ML estimates for materials that may not exist

Within ML-r2SCAN, a neutral O vacancy in LaYAl2O6 [Pmc21] (O-rich) is found to have a defect formation energy of 7.0 eV.

A neutral I vacancy in FrAuI3 [I4/mmm] (I-rich) was studied in ML-r²SCAN+rVV10, where its defect formation energy equals 1.2 eV.

The neutral point defect v_Ga in V₄Ni₂Ga [Fd3̄m] (gallium-rich environment) was studied in ML-r2SCAN, where its defect formation energy equals 3.2 eV.

The neutral point defect V_Te in Cu₃TeS₄ [I4̄2m] (tellurium-rich environment) was studied in ML-r2SCAN, where its defect formation energy equals 1.1 eV.

Within ML-r2SCAN, the neutral point defect v_Cl in ThVO₄Cl [Pc] (chlorine-rich environment) is found to have a defect formation energy of 3.0 eV.

Within ML-r2SCAN, the neutral point defect V_S in LaHS₂ [P6₃/mmc] (sulfur-rich environment) is found to have a defect formation energy of 2.5 eV.

The neutral point defect V_Te in Bi₂Te₂Se [I4/mmm] (tellurium-rich environment) was studied in ML-r2SCAN, where its defect formation energy equals 1.4 eV.

The neutral point defect V_S in InRhS₃ [I4₁/amd] (sulfur-rich environment) was studied in ML-r²SCAN+rVV10, where its defect formation energy equals 2.3 eV.